Machine-learning estimates (not first-principles results)

## amorphous Sn0.8Zr0.2O2 on 4H-SiC
ML-r²SCAN with hybrid band edges results
remark: a learned potential made the glass; this method failed a lab check
electron barrier: -1.57 eV

## amorphous As57Y39Mg4 oxide
ML-r2SCAN results
remark: a learned potential made the glass
estimated gap with tail states: 3.72 eV

## AlSi2S (P-3m1)
ML-r2SCAN results
bulk modulus: 36.9 GPa

## Si16BC14N (Pmm2), carriers: holes
ML-HSE06 with spin-orbit coupling where it matters, averaged at 300 K, over all directions results
mean hole mass in HSE06: 0.58 mₑ